Estimates, from a fitted model

# ML-estimated band gap [eV]; ML-estimated point of fusion [K]; ML-estimated volume per atom [Å³/atom]; ML-estimated thermal conductivity [W/(m K)]; ML-estimated CTE [10⁻⁶/K]
triclinic InNi₂VO₆ [P1̄], 1.96, 1613, 10.89, 4.26, 9.7
Si₀.₆Ge₀.₄TeS, 1.70, 876, 27.8, 1.79, 13.0
Al0.0064Co0.6336In0.13Ga0.23N, 0.97, 1433, 10.87, 15.0, 7.0
Ga₁.₈₆Fe₀.₁₄O₃, 4.00, 1835, 10.60, 7.5, 7.1
LiIn(GeO3)2, 4.51, 1658, 11.93, 6.3, 7.9
Ta₄Rb₂O₁₁, 3.91, 1904, 14.75, 2.25, 6.8
TeSn₀.₁₃P₀.₈₇, 0.92, 712, 27.3, 1.13, 17.8
KScS₂O₆, 5.55, 1047, 15.11, 2.26, 18.9
Li₀.₉₆Zn₀.₀₄Ge₁.₉₅Ga₀.₀₅N₃, 3.80, 1593, 11.25, 18.2, 6.4
Sr₃Zr₃As₆WO₂₇, 3.97, 1564, 14.46, 2.36, 6.2
FeBa₂PO₆, 2.42, 1689, 13.95, 3.41, 9.1
EuLaSiS₅, 1.99, 1542, 22.6, 1.28, 10.8
Cs₃Sb₁.₉Bi₀.₁Cl₉, 2.89, 886, 33.2, 0.365, 34.4
Tb₀.₈₅Lu₀.₁₅N, 1.40, 2723, 14.71, 5.3, 8.6
Nb₂Cu₂O₇, 2.49, 1639, 12.36, 2.74, 6.9
Na0.01Sr3Li5.99Nb2O11, 4.09, 1793, 11.59, 1.73, 16.2
BaCd2As0.5P1.5, 1.07, 1353, 25.6, 2.56, 13.4
AgCs, 2.31, 576, 44.9, 1.64, 39.3
BSb₀.₉As₀.₁, 1.42, 1446, 17.35, 123, 4.4
Ge₀.₁Pb₀.₉Se₀.₈₂S₀.₁₈, 0.31, 1172, 27.9, 0.84, 19.7
CoGeO₂, 2.11, 1331, 12.25, 11.9, 11.4
Cd₃P₀.₃₁As₁.₆₉, 0.12, 1027, 24.8, 1.53, 13.7
Te1.57Zn0.43C, 1.19, 794, 25.4, 2.68, 15.6
Y0.2La1.8SO2, 4.35, 2243, 19.18, 4.74, 10.8
LiCl₂, 3.70, 440, 21.2, 1.55, 37.1
cubic CdLiAs [F4̄3m], 0.62, 1212, 20.3, 4.55, 17.8
rhombohedral B₄O₀.₀₈C₀.₉₂ [R3̄m], 1.93, 2595, 7.53, 84, 4.3
SnLa₃NaSe₇, 1.98, 1432, 26.6, 0.70, 13.3
Ag₃Sm₂KTe₅, 1.17, 1233, 30.3, 0.59, 17.3
monoclinic NbKGd₂O₆ [P2₁/c], 4.29, 2123, 14.41, 1.79, 10.4
FeSbSe₂.₇₆S₀.₂₄, 0.61, 907, 23.5, 1.34, 15.8
diholmium tritelluride, 0.95, 1831, 32.6, 1.36, 12.2